Estimates, from a fitted model

For each compound: ML-estimated linear coefficient of thermal expansion [10⁻⁶ K⁻¹]; ML-estimated thermal conductivity [W/mK]; ML-estimated bulk modulus [GPa]; ML-estimated formation energy [eV/atom]
CaMoS4 (I41/a) | 15.7 2.5 44 -1.0
B3GdO10Sr4 | 9.5 1.5 90 -3.3
SmGa intermetallic | 13.7 9 63 -0.70
Al10C4O15 | 4.7 12 150 -2.7
GeCu2Se4 | 12.2 2.8 48 -0.27
sodium iron nickel oxide Na0.99Fe0.2Ni0.8O2 | 13.0 4.2 120 -1.5
strontium nickel nitride Sr2NiN2 | 17.1 3.8 70 -0.70
B2Ge2Gd | 10.0 23 110 -0.47
Cr3AsO4O3 | 6.7 6.6 160 -2.1
niobium germanide Nb3.9Ge0.1 | 7.7 31 180 -0.06
NaTb(WO4)2 (C2/c) | 10.3 2.7 120 -2.7
CsSb0.9Pr0.1S2 | 25.5 0.56 16 -0.9
AgMn2S4 | 12.5 2.1 70 -0.63
Mo3Pb intermetallic | 7.7 29 210 0.20
Fe2Sb3H3O9 | 13.9 1.9 48 -1.4
LaB2Rh2N0.02C0.98 | 8.0 21 190 -0.61